Machine-learning estimates for materials that may not exist (not calculations).

ML-HSE06 + spin-orbit coupling gives the HgₓMg₁₋ₓTe (x = 0.5)/CdTe interface, pseudomorphic on Hg₀.₆₂₅Zn₀.₃₇₅Te(001) (remark: this method failed a lab check) a valence-band edge of the first layer above that of the second layer of -0.07 eV.
ML-GGA-PBEsol predicts that Mo2Pd (space group I4/mmm) has an electrical resistivity at 300 K of 14.3 μΩ-cm.